ML-r2SCAN gives cubic VZn6NiSn8Au2 [Fm-3m, No. 225] a shear modulus μ of 26.1 GPa.
ML-DD-RSH-CAM gives S vacancy in MgCdS2 [P-4m2] (remark: further charges may be stable) a (0/-1) level relative to the valence band maximum of 4.00 eV.
ML-r2SCAN predicts that melt-quenched amorphous Al20.3Ta10.2Ti4.6O65 (remark: a learned potential made the glass) has a formation energy of -3.04 eV per atom.
ML-r2SCAN predicts that the (120) surface of CaPdCd2 [Pnma] has a work function Φ of 3.48 eV.
ML-RPBE gives the (0001) facet of trigonal Zn3ScN3 [P-3m1, No. 164] an E_ad of S using RPBE of 0.08 eV.
ML-r2SCAN gives a neutral Si vacancy in Ca3Si9B36C [R3m] (Si-rich) an E_form of 4.23 eV.
ML-r2SCAN+rVV10 gives monolayer SnS2 on Ti2CCl2 a rigid work of separation of 0.23 J/m².
ML-r2SCAN+rVV10 gives monoclinic Tl2InPaSe4 [P2/m, No. 10] a formation energy per atom of -0.93 eV per atom.
ML-r2SCAN+rVV10 gives Cs5RbH6 [C2/m] a predicted electronic band gap of 2.63 eV.
ML-r2SCAN with HSE06's shift predicts that melt-quenched amorphous Mg25.5Hf13.4Si2.9O58.2 (remark: a learned potential made the glass; this method failed a lab check) has a predicted optical band gap E_g from the Tauc plot of 5.49 eV.
ML-r2SCAN+rVV10 predicts that amorphous Y14Se51S35 (remark: a learned potential made the glass) has a tensile modulus of 18.2 GPa.
ML-r2SCAN+rVV10 gives tetragonal Sc4Mn2O [I4/mmm, No. 139] a predicted electronic band gap of 0.00 eV.
ML-r2SCAN gives amorphous SiO2/HfO2 with an oxide layer of 50% Lu and 50% Pm (remark: a learned potential made the glass; this method failed a lab check; the HfO2 is largely crystalline) a gate threshold voltage shift of -0.399 V.
ML-r2SCAN with HSE06's shift gives melt-quenched amorphous GeAsSbSe (atomic ratio Ge:As:Sb:Se = 20:29:7:44) (remark: a learned potential made the glass; this method failed a lab check) a predicted optical band gap E_g from the Tauc plot of 1.16 eV.
an ML model of a dielectric-dependent hybrid + spin-orbit coupling gives the La0.5Bi0.5Sc0.25Lu0.75O3/KTaO3 heterojunction, pseudomorphic on SrZr0.25Ti0.75O3(001) (remark: this method failed a lab check) a conduction band offset of KTaO3 with respect to La0.5Bi0.5Sc0.25Lu0.75O3 of -1.19 eV.
ML-HSE06 gives SrCaTaN3 [Cc] a total (electronic + ionic) dielectric constant of 12.7.
ML-HSE06 predicts that monoclinic NaInAs2PbS9 [Cm, No. 8] has an electronic contribution to the dielectric constant of 5.55.
ML-r2SCAN gives orthorhombic Mg2Pt3In [Cmmm, No. 65] a K_0 of 149 GPa.
ML-r2SCAN+rVV10 predicts that amorphous Zr43Si34Hf15Ti8 oxide (remark: a learned potential made the glass) has a tensile modulus of 105 GPa.
ML-r2SCAN gives MgCu7Al4 [P-3m1] a ħω_p of 6.86 eV.
ML-r2SCAN predicts that rhombohedral Mn2O3 [R-3c, No. 167] (temperature: 300 K) has a lattice thermal conductivity κ_l in the absence of isotopic disorder of 13.9 W/(m·K).
ML-HSE06 predicts that triclinic ordered Sr0.5Ca0.5YAlO4 [P-1, No. 2] (remark: without LO-TO splitting) has a highest phonon wavenumber at q = 0 (without LO–TO splitting) of 856 cm-1.
ML-r2SCAN+rVV10 predicts that a neutral vacant Na site in orthorhombic NaTaS3 [Cmcm, No. 63] (Na-rich chemical potentials) has an E_form of 3.00 eV.
ML-HSE06 + spin-orbit coupling gives the Cd0.8125Zn0.1875Se/In0.5625Al0.4375As0.9375P0.0625 heterojunction, pseudomorphic on AlAs(001) (remark: this method failed a lab check) a conduction band offset of In0.5625Al0.4375As0.9375P0.0625 with respect to Zn0.1875Cd0.8125Se of 0.61 eV.